Estimated by a model fitted to DFT

Q: What does ML-r²SCAN+rVV10 give for TiAl (110) deposited on Pd3Sn (100)?
A: The W_sep is 5 J/m^2.